Surrogate-model predictions

crystal, symmetry, system, method, result
4H-SiC, P63mc, Ga on Si's site next to interstitial Cr, ML-estimated DFT-HSE06, pair binding energy for (Ga_Si-Cr_i)^{-} formed from Ga_Si^{-} + Cr_i^{0} (positive = bound) 0.21 eV
monoclinic ZrO2, P21/c, Hf on Zr's site next to interstitial Li, surrogate DFT-HSE06, pair binding energy for neutral defects (positive = bound) 0.01 eV
zircon-type ZrSiO4, -, Al on the Zr site adjacent to Mg on the Zr site, ML-DFT-HSE06, pair binding energy for (Al_Zr-Mg_Zr)^{+} formed from Al_Zr^{0} + Mg_Zr^{+} (positive = bound) 0.91 eV
wurtzite GaN, P63mc, Be on Ga's site next to interstitial H, ML-estimated DFT-HSE06, pair binding energy for (Be_Ga-H_i)^{0} formed from Be_Ga^{-} + H_i^{+} (positive = bound) 1.64 eV
cubic diamond (C), -, substitutional Ge dopant adjacent to a C vacancy, estimated DFT-HSE06, pair binding energy for neutral defects (positive = bound) 6.32 eV
zinc-blende ZnS, F-43m, Cl on S's site next to F on S's site, estimated DFT-HSE06, pair binding energy for neutral defects (positive = bound) 1.66 eV
zinc-blende GaP, F-43m, La on the Ga site adjacent to Sc on the Ga site, estimated DFT-HSE06, pair binding energy for neutral defects (positive = bound) 0.01 eV
B1 MgO, -, Li on the Mg site adjacent to Y on the Mg site, ML-DFT-HSE06, pair binding energy for (Li_Mg-Y_Mg)^{0} formed from Li_Mg^{-} + Y_Mg^{+} (positive = bound) 0.56 eV
beta-Ga2O3, -, C on the O site adjacent to a Ga vacancy, ML-DFT-HSE06, pair binding energy for (C_O-V_Ga)^{-} formed from C_O^{2+} + V_Ga^{3-} (positive = bound) 3.88 eV
zinc-blende InP, -, W on the In site adjacent to a P vacancy, ML-estimated DFT-HSE06, pair binding energy for (W_In-V_P)^{-} formed from W_In^{0} + V_P^{-} (positive = bound) 1.25 eV
HfZrO4, Pc, "Mg on Hf's site next to Si on O's site, an ordered alloy", ML-predicted DFT-HSE06, pair binding energy for Fermi level at the host's own trapped hole's level (positive = bound) 1.93 eV
tetragonal SrTiO3, I4/mcm, C on Sr's site next to F on O's site, ML-DFT-HSE06, pair binding energy for (C_Sr-F_O)^{-} formed from C_Sr^{2-} + F_O^{+} (positive = bound) 0.32 eV
monoclinic HfO2, P21/c, Y on Hf's site next to interstitial K, surrogate DFT-HSE06, pair binding energy for (Y_Hf-K_i)^{2-} formed from Y_Hf^{-} + K_i^{-} (positive = bound) 0.05 eV
rhombohedral LaAlO3, -, Ti on the La site adjacent to an O vacancy, estimated DFT-HSE06, pair binding energy for (Ti_La-V_O)^{0} formed from Ti_La^{0} + V_O^{0} (positive = bound) 0.23 eV
anatase TiO2, I41/amd, Cu on Ti's site next to a vacancy of O, ML-DFT-HSE06, pair binding energy for Fermi level in the middle of the gap (positive = bound) 1.1 eV
zinc-blende ZnSe, F-43m, Al on Zn's site next to Cu on Zn's site, surrogate DFT-HSE06, pair binding energy for neutral defects (positive = bound) 2.33 eV